A fitted model's guesses for real and hypothetical materials (not simulated directly):

formula  symmetry  functional  result
BiSnPd5  #123  ML-r²SCAN  interband ε2 (3 eV) 9.4
NpNiCl6  #148  ML-r2SCAN+rVV10  distance to the next valence band of its spin 0.011 eV